Estimated by a model fitted to DFT

compound  space group  system  functional  migration barrier [eV]
cubic GaSb  F-43m  interstitial Ta diffusion, zinc-blende, q = +1  estimated r²SCAN  1.37
Sc2O3  Ia-3  W migration by the interstitial mechanism, bixbyite, charge +2  ML-estimated r²SCAN  2.34
ZnSe  F-43m  Ge migration by the interstitial mechanism, zinc-blende, charge +1  ML-estimated r²SCAN  0.57
hexagonal ZnO  P6_3mc  interstitial Si diffusion, wurtzite, q = +2  ML-predicted r²SCAN  0.93
SiC  P63mc  N migration by the interstitial mechanism, 4H, charge +1  ML-predicted r²SCAN  2.43
cubic ZnTe  F-43m  interstitial Ga diffusion, zinc-blende, q = 0  estimated HSE06  0.95
rhombohedral LiTaO3  R3c  interstitial S diffusion, rhombohedral, q = -2  ML-r²SCAN  1.21
cubic ZnS  F-43m  interstitial Cl diffusion, zinc-blende, q = +3  ML-predicted r²SCAN  1.25
In2O3  Ia-3  Ti migration by the interstitial mechanism, bixbyite, charge +3  ML-r²SCAN  1.42
SrTiO3  I4/mcm  Zn migration by the interstitial mechanism, tetragonal, charge +3  ML-estimated r²SCAN  1.32
cubic Si  Fd-3m  diffusion of the Sn_Si-V_Si complex, diamond-cubic, q = -2  ML-predicted r²SCAN  1.57
InGaZnO4  P2/m  B migration by the interstitial mechanism, ordered crystalline, charge +1  ML-estimated r²SCAN  1.33
monoclinic ZrO2  P2_1/c  interstitial vanadium diffusion, monoclinic, q = +5  estimated HSE06  1.98
tetragonal ZrSiO4  I4_1/amd  interstitial Pt diffusion, zircon-type, q = 0  estimated r²SCAN  0.33
tetragonal SnO  P4/nmm  interstitial vanadium diffusion, tetragonal, q = +3  ML-predicted r²SCAN  0.91
rhombohedral YOF  R-3m  interstitial Sb diffusion, rhombohedral, q = -1  estimated r²SCAN  1.17